Predictions of a model fitted to DFT for materials that may not exist (not calculations)

We ran ML-r²SCAN on dilute-limit Ga incorporation in cubic aluminum (space group Fm-3m, #225) and found that its solution energy referenced to the solute's elemental chemical potential is 0.3 eV.